Properties predicted by machine learning for possibly hypothetical materials (not first-principles results).

Task: estimate the ML-DFT-HSE06 result for antisite Sb on the Al sublattice (Sb_Al) in InAl4Sb5 (Imm2) (remark: further charges may be stable).
Answer: (+1/0) CTL above the VBM 0.84 eV

Task: estimate the ML-DFT-r2SCAN result for a (10-10)-oriented surface of Hf3O2 (R-3c).
Answer: electron work function 3.35 eV

Q: What does ML-r2SCAN+U give for Ba2Co2O5 (Imma)?
A: The shear modulus of elasticity is 44.8 GPa.

Task: estimate the ML-GW (G0W0@r2SCAN) result for cadmium selenide (F-43m).
Answer: estimated band gap Eg 1.73 eV